Crystal  Symmetry  System  Functional  Remark  Result
CuGa2AsS2  I-4m2  O_As, in the growth environment that most promotes this defect  ML-r²SCAN with HSE06 band edges  further charges may be stable  formation energy with Fermi level in mid gap 1.6 eV
hexagonal BeO (11-20)/orthorhombic LaScO3 (100) heterojunction  -  -  ML-r²SCAN+rVV10 with HSE06 band edges  -  valence offset (film less substrate) -0.5 eV
monoclinic BiVO4 (010) on SiO2 (110) (I-42d)  -  -  ML-r²SCAN+rVV10  this method failed a lab check  work of separation 2.2 J/m²
Gd3MgAlS7  P63  -  ML-r²SCAN  -  static dielectric constant 16
Al2Ga2Sb4Te3As2  I-42d  -  ML-r²SCAN  -  mean lattice thermal conductivity with one isotope of each element at 300 K by the Boltzmann equation in r2SCAN 7 W/(m K)
amorphous Si0.68Ti0.23Y0.09O1.62N0.22  -  -  ML-r²SCAN  a learned potential made the glass  predicted gap with tail states 2.5 eV
Ba0.5Sr0.5TiO3/KTaO3 on PbSnO3(001)  -  -  an ML model of a dielectric-dependent hybrid+SOC  this method failed a lab check  electron barrier from the first layer into the second 0.2 eV
Mn2Nb9Pt6W  C2/m  -  ML-r²SCAN  -  formation energy -0.4 eV per atom